# A fitted model's guesses for known or invented materials

Calculations on silver zinc scandium oxide (AgZn2ScO4) (space group No. 164) with ML-r2SCAN yield a total (electronic + ionic) dielectric constant of 11.2.
With ML-r²SCAN+U and HSE06, we obtain for uranium vanadium oxide (UV3O10) (space group No. 2) a total (electronic + ionic) dielectric constant of 33.8.
Calculations on lanthanum manganese aluminum sulfide (La3MnAlS7) (space group No. 173) with ML-r²SCAN and HSE06 yield a total (electronic + ionic) dielectric constant of 17.3.
With ML-r2SCAN, we obtain for NaTlCaLu4O8 (space group P2/c) a total (electronic + ionic) dielectric constant of 19.2.
With ML-r2SCAN, we obtain for BiCs4KPSb2 (space group No. 38) a total (electronic + ionic) dielectric constant of 10.8.
With ML-r²SCAN and r²SCAN+rVV10, we obtain for CsK4AgP2 (space group P63/mmc) a total (electronic + ionic) dielectric constant of 11.0.
Calculations on O3Sb8Se9 (space group No. 2) with ML-r²SCAN and r²SCAN+rVV10 yield a total (electronic + ionic) dielectric constant of 54.0.
With ML-PBEsol+U, we obtain for strontium magnesium antimonide (SrMg2Sb2) (space group No. 164) a total (electronic + ionic) dielectric constant of 14.3.
With ML-r2SCAN, we obtain for As6Hf3O31Se2Sr3Zn2 (space group No. 166) a total (electronic + ionic) dielectric constant of 13.8.
Calculations on Zr2RuPdBi2 intermetallic (space group No. 122) with ML-r2SCAN yield a total (electronic + ionic) dielectric constant of 28.1.
Calculations on ZnS8O4F4·4H2O (space group No. 2) with ML-r²SCAN and r²SCAN+rVV10 yield a total (electronic + ionic) dielectric constant of 5.42.
With ML-r²SCAN and HSE06, we obtain for Br2F4RuTl2 (space group No. 2) a total (electronic + ionic) dielectric constant of 12.1.